{"compound": "Ru (0001)/SnO2 (110) (rutile structure) interface", "method": "ML-r2SCAN+rVV10", "remark": "this method failed a lab check", "work of separation W_sep [J m⁻²]": 2.02}